Task: estimate the ML-DFT-r2SCAN result for a dilute Ti solute in barium [Fm$\bar{3}$m].
Answer: solution enthalpy referenced to the pure solute element 1.4 eV

Task: estimate the ML-DFT-r2SCAN result for a dilute Zr solute in Sn [I41/amd].
Answer: solution enthalpy referenced to the pure solute element 0.2 eV

Q: What does ML-DFT-r2SCAN give for a dilute Al solute in calcium [Im$\bar{3}$m]?
A: The solution enthalpy referenced to the pure solute element is 0.0 eV.

Task: estimate the ML-DFT-r2SCAN result for a dilute Sc solute in titanium [P6$_3$/mmc].
Answer: solution enthalpy referenced to the pure solute element 0.4 eV